- orthorhombic MgGa2O4 [No. 74], Cl replacing O: ML-DFT-HSE06 (remark: further charges may be stable) transition level ε(1+/0) measured from the VBM 4.5 eV
- cubic CaTe [No. 225], Te self-interstitial: ML-DFT-HSE06 (remark: further charges may be stable) transition level ε(1+/0) measured from the VBM 0.2 eV
- monoclinic MgV2O6 [No. 12], interstitial H atom: ML-DD-RSH-CAM (remark: further charges may be stable) transition level ε(1+/0) measured from the VBM 2.3 eV
- double perovskite La2MgTiO6, Zr replacing La: ML-r2SCAN with HSE06 band edges (remark: further charges may be stable) transition level ε(1+/0) measured from the VBM 4.0 eV
- tetragonal CuBO2 [No. 122], Cl replacing O: ML-r2SCAN with HSE06 band edges (remark: further charges may be stable) transition level ε(1+/0) measured from the VBM 2.8 eV
- orthorhombic GaAlO3 [No. 33], Se replacing Ga: ML-r2SCAN with HSE06 band edges (remark: further charges may be stable) transition level ε(1+/0) measured from the VBM 4.0 eV
- rhombohedral BaCu3O2 [No. 166], Ni replacing Cu: ML-r2SCAN with HSE06 band edges (remark: further charges may be stable) transition level ε(1+/0) measured from the VBM 0.7 eV
- rhombohedral HgIn4As4Se [No. 160], interstitial H atom: ML-DFT-HSE06 (remark: further charges may be stable) transition level ε(1+/0) measured from the VBM 0.3 eV
- triclinic La2W2O9 [No. 2], interstitial H atom: ML-DD-RSH-CAM (remark: further charges may be stable) transition level ε(1+/0) measured from the VBM 4.4 eV
- tetragonal Ca3Dy2O6 [No. 139], Sn replacing Dy: ML-DFT-HSE06 (remark: further charges may be stable; 4f levels left out) transition level ε(1+/0) measured from the VBM 3.1 eV
- rhombohedral LiLaO2 [No. 166], Pm replacing Li: ML-r2SCAN with HSE06 band edges (remark: further charges may be stable; 4f levels left out) transition level ε(1+/0) measured from the VBM 4.5 eV
- CaLaNaTe3 [P21/m], Te vacancy: ML-DD-RSH-CAM (remark: further charges may be stable) transition level ε(1+/0) measured from the VBM 1.9 eV
- perovskite YScO3, Hf replacing Sc: ML-DFT-HSE06 (remark: further charges may be stable) transition level ε(1+/0) measured from the VBM 5.7 eV
- K2CdSiS4 [Cc], K on Si's site: ML-DFT-HSE06 (remark: further charges may be stable) transition level ε(1+/0) measured from the VBM 1.2 eV
- post-titanite CaGe2O5, Nd replacing Ca: ML-DFT-HSE06 (remark: further charges may be stable; 4f levels left out) transition level ε(1+/0) measured from the VBM 4.9 eV
- hexagonal La3ZnAlS7 [No. 173], Ga replacing Zn: ML-DFT-HSE06 (remark: further charges may be stable) transition level ε(1+/0) measured from the VBM 2.3 eV
- orthorhombic AuAsS [No. 29], Cl replacing S: ML-r2SCAN+rVV10 with HSE06 band edges (remark: further charges may be stable) transition level ε(1+/0) measured from the VBM 0.5 eV
- monoclinic H6Rh2W3Se6 [No. 12], Se antisite on the W site: ML-r2SCAN+rVV10 with HSE06 band edges (remark: further charges may be stable) transition level ε(1+/0) measured from the VBM 0.3 eV
- monoclinic Cu2CdSnTeSe3 [No. 8], Ni replacing Cu: ML-r2SCAN+rVV10 with HSE06 band edges (remark: further charges may be stable) transition level ε(1+/0) measured from the VBM 0.4 eV
- hexagonal Cs2Ni3S4 [No. 194], interstitial H atom: ML-DFT-HSE06 (remark: further charges may be stable) transition level ε(1+/0) measured from the VBM 0.7 eV
- MgBeSi2N4 [I-4], N vacancy: ML-DFT-HSE06 (remark: further charges may be stable) transition level ε(1+/0) measured from the VBM 3.9 eV
- Ta2Te2O11 [Pnma], Sb on Ta's site: ML-r2SCAN+rVV10 with HSE06 band edges (remark: further charges may be stable) transition level ε(1+/0) measured from the VBM 1.1 eV
- CdSe [P63mc], interstitial Cd: ML-DD-RSH-CAM (remark: further charges may be stable) transition level ε(1+/0) measured from the VBM 2.1 eV
- AgAlO2 [R-3m], Ti on Al's site: ML-r2SCAN with HSE06 band edges (remark: further charges may be stable) transition level ε(1+/0) measured from the VBM 2.3 eV